Rough figures, taken from calculations and perturbed at random.

If approximate hybrid DFT (HSE06) is used for the complex formed by Cd replacing Ga and a F interstitial (Cd_Ga–F_i) in hexagonal gallium nitride (remark: Cd_Ga–F_i can rearrange into a lower defect; F_i can rearrange into a lower defect), the resulting pair binding energy for Fermi level at the conduction band minimum (positive if bound) is -0.12 eV.
The short answer is that the approximate hybrid DFT (HSE06) pair binding energy for Fermi level at the conduction band minimum (positive if bound) for the complex formed by Al replacing La and Ge replacing La (AlLa–GeLa) in hexagonal lanthanum oxide is 0.36 eV.
The approximate DFT (r2SCAN) data give the pair binding energy for (S_C–Sn_C)^• formed from S_C^• + Sn_C^× (positive if bound) for the complex formed by S at a substitutional site and Sn at a substitutional site (SC–SnC) in carbon (C) (Fd-3m) as -0.76 eV.
The value we adopt for the approximate hybrid DFT (HSE06) pair binding energy for (C_O–Mg_Ga)′′ formed from C_O′ + Mg_Ga′ (positive if bound) of the complex formed by C replacing O and Mg replacing Ga (CO–MgGa) in β-gallium oxide is -1.4 eV.
Next is Bi on Ge's site next to In on Ge's site in diamond-cubic Ge (Fd-3m), where approximate hybrid DFT (HSE06) puts the pair binding energy for Fermi level at the conduction band minimum (positive if bound) at 0.5 eV.
Note on the complex formed by N replacing O and Sr replacing Hf (NO–SrHf) in ordered Hf0.5Zr0.5O2 (Pc, compositionally ordered alloy) (remark: the host may rearrange around N_O–Sr_Hf(+6); N_O–Sr_Hf(+6) may not be converged; the host may rearrange around N_O(+7); N_O(+7) may not be converged; the host may rearrange around Sr_Hf(+2)): pair binding energy for Fermi level at the host's own trapped hole's level (positive if bound) with approximate hybrid DFT (HSE06) is 0.6 eV.
The approximate PBE0 result for the pair binding energy for (C_N–H_i)^× formed from C_N′ + H_i^• (positive if bound) of the complex formed by C replacing N and a H interstitial (C_N–H_i) in h-boron nitride is 3.18 eV.
In this work, the pair binding energy for (La_Al–V_Al)^•• formed from La_Al^• + V_Al^• (positive if bound) for La on Al's site next to a vacancy of Al in α-Al2O3 (R-3c) (remark: La_Al–v_Al(+2) can rearrange into a lower defect; the host may rearrange around La_Al–v_Al(+2); La_Al–v_Al can rearrange into a lower defect; the host may rearrange around v_Al(+1); v_Al can rearrange into a lower defect) at the approximate PBE0 level is 1.83 eV.
The approximate hybrid DFT (HSE06) number for the pair binding energy for Fermi level at the valence band maximum (positive if bound) of the complex formed by a single vacancy and a H interstitial (V_C–H_i) in diamond (carbon) is about 3.98 eV.
This section concerns the complex formed by N replacing O and Y replacing Al (NO–YAl) in corundum (alumina), whose pair binding energy for Fermi level in the middle of the gap (positive if bound) in approximate hybrid DFT (HSE06) is -0.1 eV.
